Machine-learning estimates, not calculations

Calculations on tetragonal BaTiO3(210) covered by rhombohedral RbTmO2(10-14) with ML-predicted r2SCAN+rVV10 yield an ideal work of separation (W_sep) of 1.45 J/m^2.
Calculations on monoclinic Ni3Sn4(100) covered by tetragonal Ni2B(211) with ML-predicted r2SCAN+rVV10 yield an ideal work of separation (W_sep) of 3.13 J/m^2.
Calculations on orthorhombic BaBr2(101) covered by cubic HfRu(100) with ML-predicted r2SCAN+rVV10 (remark: this method failed a lab check: work of separation) yield an ideal work of separation (W_sep) of 0.85 J/m^2.
With ML-predicted r2SCAN+rVV10, we obtain for cubic Ag2O(110) covered by orthorhombic Ag3PS4(100) an ideal work of separation (W_sep) of 1.02 J/m^2.
Calculations on a film of Al(111) on SrO-terminated SrTiO3(001) with ML-predicted r2SCAN+rVV10 (remark: this method failed a lab check: a work of adhesion's change between two substrates) yield a separation work of 1.13 J/m^2.
Calculations on cubic TmMg(100) covered by tetragonal Mn2Au(001) with ML-predicted r2SCAN+rVV10 yield an ideal work of separation (W_sep) of 2.76 J/m^2.
With ML-predicted r2SCAN+rVV10, we obtain for Fm-3m DyH2(111) on Pm-3m SrHg(111) an ideal work of separation (W_sep) of 1.15 J/m^2.
Calculations on cubic LaZn(110) covered by bcc V(100) with ML-predicted r2SCAN+rVV10 yield an ideal work of separation (W_sep) of 2.57 J/m^2.
Calculations on a film of Pt(001) on MgCO3(10−14) with ML-predicted r2SCAN+rVV10 (remark: this method failed a lab check: a work of adhesion's change between two substrates) yield a separation work of 0.61 J/m^2.
With ML-predicted r2SCAN+rVV10, we obtain for a film of V(110) on VN(001) (remark: this method has passed no lab check, and failed one on pairs that react) a separation work of 3.96 J/m^2.
Calculations on orthorhombic CrB(010) covered by cubic TmMg(110) with ML-predicted r2SCAN+rVV10 yield an ideal work of separation (W_sep) of 3.77 J/m^2.
Calculations on rhombohedral BaGeF6(11-20) covered by bcc Li(100) with ML-predicted r2SCAN+rVV10 (remark: this method failed a lab check: work of separation) yield an ideal work of separation (W_sep) of 2.18 J/m^2.
Calculations on tetragonal YPO4(110) covered by tetragonal AcOBr(001) with ML-predicted r2SCAN+rVV10 yield an ideal work of separation (W_sep) of 0.33 J/m^2.
With ML-predicted r2SCAN+rVV10, we obtain for C2/m Pt3Si(11-1) on I-42d SiO2(101) (remark: this method failed a lab check: work of separation) an ideal work of separation (W_sep) of 2.29 J/m^2.
Calculations on TiO2(100) (P4_2/mnm) covered by cubic PbTe(100) with ML-predicted r2SCAN+rVV10 yield an ideal work of separation (W_sep) of 0.49 J/m^2.
Calculations on a film of Bi(0001) on WSi-terminated W5Si3(110) with ML-predicted r2SCAN+rVV10 (remark: this method has passed no lab check, and failed one on pairs that react) yield a separation work of 2.1 J/m^2.